We used a machine-learned model to estimate what the named method would give for every value below; these are not calculations or measurements. Some random noise has been added.

The surrogate HSE06 prediction for the E_bind for neutral defects (energy released on pairing) of the Cᵢ-F_Te associate in zincblende ZnTe is 2.88 eV.
Note on gold(111) deposited over S at 8.6 atoms per nm² on rock salt-structured potassium chloride (001) (remark: not checked against measurements): interfacial work of separation (both surfaces relaxed, impurity retained by the one that binds it more strongly) with surrogate r2SCAN is about 0.0 J m⁻².
We report the surrogate r2SCAN work of adhesion (energy per area to part the interface into relaxed surfaces, leaving the impurity where the energy is lower) for β-YF3-structured yttrium fluoride (111) coated with lead(111), with a sheet density of 7.6e14 N atoms per cm² at the boundary (remark: not checked against measurements) as 0.4 J m⁻².
At the surrogate HSE06 level, the pairing energy (positive if bound) for neutral defects for the (Ga_Si–F_Si) defect complex in diamond cubic Si (Fd-3m, cubic) is 1.8 eV.
Surrogate r2SCAN interface segregation energy for an interstitial Al atom sitting between the platinum film and the SiGe(110) surface (remark: an idealized interface): -4.1 eV.
For the total vacancy-dopant binding energy of a complex of one vacancy and two Bi and two Sn on adjoining lattice sites in diamond-cubic Ge (remark: all defects neutral), surrogate HSE06 yields about 4.56 eV.
Turning to silicon containing an interstitial Ag atom attached to a vacancy decorated with three B on adjacent substitutional sites, the surrogate HSE06 attachment energy (one extra neutral interstitial joining a neutral cluster, positive if bound) amounts to 4.3 eV.
Surrogate r2SCAN interfacial work of separation (both surfaces relaxed, impurity retained by the one that binds it more strongly) for the silver(111)/ζ-Fe2N-structured ditungsten carbide (101) interface with 3.5e14 Ti atoms per square centimetre (remark: not checked against measurements): about 2.3 J m⁻².
We consider substitutional C on the Si site at the plane of contact between a-Ga0.7La0.3O1.5 and silicon(001) (remark: an idealized interface; a learned potential made the glass), for which the surrogate r2SCAN best-site segregation energy (interface minus semiconductor interior) is about -1.08 eV.
[surrogate HSE06] The pair binding energy (> 0 is attractive) for neutral pair from neutral constituents for the Cd-Cr pair (Cd_B–Cr_i) in zinc-blende BN is 4.6 eV.
The surrogate r2SCAN number for the interface segregation energy of Sn at a site normally held by Si at the buried interface of pentatantalum trisilicide-covered silicon(111) (remark: an idealized interface) is -0.03 eV.
